Crystal  Method  Remark  Average nearest-neighbor bond length [Å]
amorphous Sb52Ge26Te15Se7  ML-r2SCAN+rVV10  a learned potential made the glass  2.76